* rhombohedral GaO (R3m), F incorporated on the O sublattice (F_O): ML-r2SCAN+rVV10 with HSE06 band edges (remark: further charges may be stable) acceptor ionization energy (0/1−) 2.12 eV